ML-r2SCAN+rVV10 predicts that cubic BeTe(100)/cubic AgCl(100) has a shortest distance across the interface of 1.99 Å.
ML-r2SCAN+rVV10 gives Im-3m Na(100) on Fm-3m Li2Te(110) a shortest distance across the interface of 3.03 Å.
ML-r2SCAN+rVV10 predicts that cubic Pd(111)/cubic Nb3Al2C(100) has a shortest distance across the interface of 2.11 Å.
ML-r2SCAN+rVV10 gives hexagonal Mg(0001)/cubic GaN(100) a shortest distance across the interface of 2.01 Å.
ML-r2SCAN+rVV10 gives trigonal Ta2N(0001)/hexagonal MoS2(0001) a shortest distance across the interface of 2.43 Å.
ML-r2SCAN+rVV10 gives P42/nmc ZrO2(001) on C2/m Ga2O3(100) a shortest distance across the interface of 1.94 Å.
ML-r2SCAN+rVV10 predicts that cubic LaP(100)/SiO2(001) [I-42d] has a shortest distance across the interface of 2.16 Å.
ML-r2SCAN+rVV10 gives P63/mmc Al5C3N(0001) on P63mc InN(0001)A a shortest distance across the interface of 1.85 Å.